Machine-learning estimates, not calculations

[ML-estimated r2SCAN] TaN (P-6m2), vacancy-mediated W_N (V_N partner), WC-type: hopping barrier for long-range diffusion = 4.89 eV
[estimated r2SCAN] SiC, N_Si + V_Si complex carrying total charge 0, 3C: energy barrier for diffusion (excluding formation) = 6.23 eV
[ML-predicted r2SCAN] SiO2 (P3221), As in interstitial configuration in charge state +3, α-quartz: migration barrier = 0.55 eV
[surrogate HSE06] wurtzite AlN, As interstitial [+1]: hopping barrier for long-range diffusion = 1.22 eV